# Predictions of a model fitted to DFT

ML-r2SCAN+rVV10 run on Rb3FeOS2 (Imm2) (remark: without LO-TO splitting) finished: ω_max(Γ) = 608 cm-1
ML-r2SCAN+rVV10 run on amorphous S55Y28Al17 oxynitride with 50% N (remark: a learned potential made the glass) finished: modulus of elasticity = 103 GPa
ML-HSE06 hybrid DFT run on Rb2NaMnF6 (C2/m) finished: estimated VBM–CBM gap = 3.55 eV
ML-r2SCAN meta-GGA run on HfMo2 on Ga2AsSb(110) finished: areal energy density of the interface = 0.50 J m⁻²
ML-r2SCAN meta-GGA run on amorphous Al0.54Ta0.27Si0.19O1.865 (remark: a learned potential made the glass) finished: static k value = 9.1
ML-r2SCAN meta-GGA run on SrZr2Mg3 (P4/mmm) finished: estimated VBM–CBM gap = 0.00 eV
ML-HSE06+D3 run on GaO2(CF4N2)(CF5PO3N2)3(OF) (P1) finished: estimated VBM–CBM gap = 4.65 eV
ML-DD-RSH-CAM run on AgCd2GaS4 (I-42m), S monovacancy (remark: further charges may be stable) finished: acceptor level (0/1−) above E_v = 2.67 eV